* MgAgGa3Sb4 (space group P-43m): ML-r2SCAN+rVV10 imaginary part of the interband dielectric function at 1 eV 7
* tetragonal Cu3Mg2PdRh4 (space group P-4m2): ML-r2SCAN imaginary part of the interband dielectric function at 1 eV 48
* rhombohedral AgAl2Ga (space group R-3m): ML-r2SCAN imaginary part of the interband dielectric function at 1 eV 51
* LaMg4V2Ga8Cu2Rh3 (space group Amm2): ML-r2SCAN imaginary part of the interband dielectric function at 1 eV 41
* tetragonal Nb2Te (space group P4/nmm): ML-r2SCAN+rVV10 imaginary part of the interband dielectric function at 1 eV 34
* monoclinic La4NiPd (space group P2_1/m): ML-r2SCAN imaginary part of the interband dielectric function at 1 eV 43
* La3Pt4P4 (space group Immm): ML-r2SCAN imaginary part of the interband dielectric function at 1 eV 21
* hexagonal CHfN4Sc3Zr (space group P6_3mc): ML-r2SCAN imaginary part of the interband dielectric function at 1 eV 8
* monoclinic Al4Ca2CoFeIn4 (space group Cm): ML-r2SCAN imaginary part of the interband dielectric function at 1 eV 31
* tetragonal LaP5Y4 (space group I4/mmm): ML-r2SCAN imaginary part of the interband dielectric function at 1 eV 7
* hexagonal P4Pd6Y (space group P-6m2): ML-r2SCAN imaginary part of the interband dielectric function at 1 eV 38
* tetragonal MoNb6Rh (space group I4/mmm): ML-r2SCAN imaginary part of the interband dielectric function at 1 eV 62
* orthorhombic AlIn2Pb5 (space group Pbam): ML-r2SCAN imaginary part of the interband dielectric function at 1 eV 71
* orthorhombic B6Hf2Ti3 (space group Cmmm): ML-r2SCAN imaginary part of the interband dielectric function at 1 eV 19
* orthorhombic Hf4TiZr3 (space group Pmm2): ML-r2SCAN imaginary part of the interband dielectric function at 1 eV 43
* Hf6Zn3Sn2Se15 (space group C2/m): ML-r2SCAN imaginary part of the interband dielectric function at 1 eV 2.9